{"compound": "a-Ca20S80", "method": "ML-r2SCAN+rVV10", "remark": "a learned potential made the glass", "modulus of elasticity in tension [GPa]": 19.0}
{"compound": "Rh (001) on a ZnGa2O4 (001) substrate", "method": "ML-r2SCAN+rVV10", "remark": "this method failed a lab check", "interface separation energy [J/m2]": 1.59}
{"compound": "Cu3Au (111) on a quartz-structured SiO2 (0001) substrate", "method": "ML-r2SCAN+rVV10 with HSE06 band edges", "barrier height ΦBn [eV]": 2.74}
{"compound": "Sc(0001) on Ga2O3(100) (β-gallia structure)", "method": "ML-r2SCAN+rVV10 with HSE06 band edges", "barrier height ΦBn [eV]": -0.01}
{"compound": "PbTi3Se6", "space_group": "P-31m", "system": "(10-11) face", "method": "ML-r2SCAN+rVV10", "surface energy γ [J/m2]": 0.46}
{"compound": "Co15Sb24As2Ru15Rh24", "space_group": "Amm2", "method": "ML-r²SCAN", "compression modulus [GPa]": 185}
{"compound": "FrAsCl6", "space_group": "C2/c", "method": "ML-r2SCAN+rVV10", "ΔEf [eV per atom]": -1.16}
{"compound": "Lu2Si2O7", "space_group": "Fd-3m", "system": "Lu vacancy diffusion, ion charge: 3, path: the easiest", "method": "ML-r2SCAN on a learned potential's paths", "activation barrier for hopping [eV]": 2.89}
{"compound": "Dy4TiC2N4O6", "space_group": "P-3m1", "method": "ML-r2SCAN and r2SCAN+rVV10", "static dielectric constant": 14.6}
{"compound": "Gd3Si5 on an AlN (10-10) substrate", "method": "ML-r²SCAN", "interfacial energy σ [J/m2]": 1.55}
{"compound": "In0.125Ga0.875As0.875P0.125/In0.1875Al0.8125P on a (001) GaAs substrate", "method": "ML-HSE06 + SOC", "remark": "this method failed a lab check", "conduction-band edge of In0.1875Al0.8125P above that of In0.125Ga0.875As0.875P0.125 [eV]": -0.06}
{"compound": "YF3", "space_group": "Pnma", "system": "S substitutional on F", "method": "ML-DD-RSH-CAM", "remark": "further charges may be stable", "(0/+) charge transition level above the VBM [eV]": 5.35}
{"compound": "Ga2Te", "space_group": "P-1", "method": "ML-r2SCAN+rVV10", "estimated band-gap energy [eV]": 0.00}
{"compound": "Ti3Nb3Ga3PN2", "space_group": "P1", "method": "ML-r²SCAN", "compression modulus [GPa]": 174}
{"compound": "HgCoO3", "space_group": "C2/c", "method": "ML-r2SCAN+U", "remark": "without LO-TO splitting", "maximum zone-center phonon frequency (no LO-TO splitting) [1/cm]": 680}
{"compound": "amorphous SiO2/HfO2 with a mixed-oxide dipole layer (75% Y, 25% Yb)", "method": "ML-r²SCAN", "remark": "a learned potential made the glass; this method failed a lab check; the HfO2 is largely crystalline", "change in threshold voltage [V]": -0.365}